{"formula": "two-layer NiB2N2H10 slab", "xc": "ML-r2SCAN+rVV10", "remark": "this method failed a lab check", "separation work [J/m²]": 0.275}
{"formula": "Si–Sr–O–N glass (29.1 at.% Si, 11.9 at.% Sr, 36.6 at.% O and 22.4 at.% N)", "xc": "ML-r2SCAN with HSE06's shift", "remark": "a learned potential made the glass; this method failed a lab check", "estimated optical band gap (Tauc) [eV]": 5.04}
{"formula": "Si–Sc–Ti–O–N glass (29.89 at.% Si, 6.27 at.% Sc, 0.74 at.% Ti, 47.95 at.% O and 15.14 at.% N)", "xc": "ML-r2SCAN", "remark": "a learned potential made the glass", "estimated band gap (tail states included) [eV]": 3.01}
{"formula": "Sr2P7Br", "sg": "P213", "case": "interstitial Ga", "xc": "an ML model of the study of a defect (r2SCAN, against HSE06's band edges)", "remark": "further charges may be stable", "defect formation energy at mid-gap under the most favorable growth conditions [eV]": 2.01}
{"formula": "potassium tantalate–lanthanum scandate heterointerface (substrate: KTa0.5Sb0.5O3(001))", "xc": "an ML model of a dielectric-dependent hybrid+SOC", "remark": "this method failed a lab check", "conduction-band edge of LaScO3 above that of KTaO3 [eV]": 2.54}
{"formula": "Be2SnGeP4", "sg": "Pmn21", "case": "Sn and Be on each other's sites, charge: 0", "xc": "ML-r2SCAN", "total energy change on exchanging the positions of two nearby atoms [eV]": 1.15}
{"formula": "Co2GeF8", "sg": "P-1", "xc": "ML-HSE06", "estimated band gap [eV]": 4.88}
{"formula": "amorphous S65Mg35 oxynitride with 46% N", "xc": "ML-r2SCAN+rVV10", "remark": "a learned potential made the glass", "formation energy [eV/atom]": -1.47}